Surrogate-model predictions for possibly hypothetical materials (not simulated directly)

Q: What does ML-r²SCAN+rVV10 give for Fr₄GaSnPd₂Cl₁₁ [Cccm, #66]?
A: The m_h* is 2.23 m0.

Q: What does ML-r²SCAN+U give for RaVF₆ [C2/m, #12]?
A: The m_h* is 21.5 m0.

Q: What does ML-r²SCAN+U give for Mg2Ni2OF6 [C2/m]?
A: The m_h* is 7.9 m0.

Q: What does ML-r²SCAN give for NaVO₂F₂ [P2₁/m, #11]?
A: The m_h* is 3.7 m0.

Q: What does ML-r²SCAN give for Ca₂TaO₅ [C2/c, #15]?
A: The m_h* is 4.5 m0.

Task: estimate the ML-r²SCAN+rVV10 result for Rb₂LaYS₄ [P2/m, #10].
Answer: m_h* 1.14 m0

Q: What does ML-r²SCAN+rVV10, averaged at 300 K give for CaCdAlSiAs [P3m1]?
A: The ⟨m_h*⟩ is 0.323 m0.

Task: estimate the ML-r²SCAN result for BiAcTe₃ [R3c, #161].
Answer: m_h* 0.75 m0

Task: estimate the ML-r²SCAN result for Ca4P2O [F222].
Answer: m_h* 0.86 m0

Q: What does ML-r²SCAN give for SrBeCu(PO₄)₂ [P1̄, #2]?
A: The m_h* is 14.7 m0.

Q: What does ML-r²SCAN give for La₂CuPtO₆ [P2₁/m, #11]?
A: The m_h* is 2.29 m0.

Task: estimate the ML-r²SCAN+rVV10 result for C₆H₆N₂O₅ [P1̄, #2].
Answer: m_h* 8.2 m0

Task: estimate the ML-r²SCAN+rVV10 result for CsHoTe₂ [R3̄m, #166].
Answer: m_h* 0.53 m0

Task: estimate the ML-r²SCAN+rVV10 result for Al2Ni2HgSb2Se9 [P-1].
Answer: m_h* 2.15 m0

Q: What does ML-r²SCAN give for Ca₄EuO(AlO₃)₃ [P3̄, #147]?
A: The m_h* is 12.2 m0.

Q: What does ML-r²SCAN give for CaCoIO₆ [P312, #149]?
A: The m_h* is 10.8 m0.

Q: What does ML-r²SCAN+rVV10 give for Hg₂SeS [P3₁21, #152]?
A: The m_h* is 1.21 m0.

Q: What does ML-r²SCAN give for KLiZnGeP₄ [I4₁/a, #88]?
A: The m_h* is 1.13 m0.

Task: estimate the ML-r²SCAN+rVV10 result for In₃₁MoTe₁₆S₃₂ [Cm, #8].
Answer: m_h* 9.5 m0

Q: What does ML-r²SCAN, without spin-orbit coupling, averaged at 300 K, over all directions give for LuY(BO₃)₂ [C2, #5]?
A: The ⟨m_h*⟩ is 2.37 m0.

Task: estimate the ML-r²SCAN+rVV10 result for Fr₂TlKCl₆ [Fm3̄m, #225].
Answer: m_h* 3.14 m0

Task: estimate the ML-r²SCAN result for BiPo₂O₅F [P3m1, #156].
Answer: m_h* 1.87 m0

Q: What does ML-r²SCAN+rVV10 give for Bi2TeSe2 [R-3m]?
A: The m_h* is 0.49 m0.

Q: What does ML-r²SCAN+rVV10 give for LaHBrF [R3m, #160]?
A: The m_h* is 2.31 m0.